Learned estimates of DFT results for possibly hypothetical materials (not simulated directly):

Mg3ScSn4I18 [P3], (10-11) surface by ML-r2SCAN → surface energy 0.06 J/m2
orthorhombic Ca2Fe2Co4Re2O15 [Cccm] by ML-PBEsol+U → static dielectric constant 18.5